Wherever a method is named below, the value is a machine-learned estimate of what it would give, not a calculation or measurement. Some random noise has been added.

The ML-predicted HSE06 hybrid DFT value of the complex binding energy (neutral defects, energy released on pairing) for Pt on C's site next to interstitial Fe in C (Fd-3m) is about 4.36 eV.
ML-predicted HSE06 hybrid DFT predicts the E$_{bind}$ (neutral defects, energy cost of separating the pair) for the Hf$_{\mathrm{i}}$–Mg$_{\mathrm{Sr}}$ complex in tetragonal SrTiO$_3$ to be 2.9 eV.
Modelling the $\mathrm{Sb_{B}}$-$\mathrm{Se_{N}}$ complex in h-boron nitride (P6$_{3}$/mmc) with ML-predicted HSE06 hybrid DFT, one finds that the binding energy of the complex for neutral defects (positive if bound) is about 2.10 eV.
The value we adopt for the ML-predicted HSE06 hybrid DFT binding energy E_b (energy cost of separating the pair) for neutral pair from neutral constituents of a pair made of a palladium interstitial and a sodium-on-silicon substitution in zircon (ZrSiO4) is 6.85 eV.
The complex binding energy (energy released on pairing) for neutral defects for a H interstitial paired with a H-on-O substitution in C-type scandium oxide, according to ML-predicted HSE06 hybrid DFT, is about 2.0 eV.
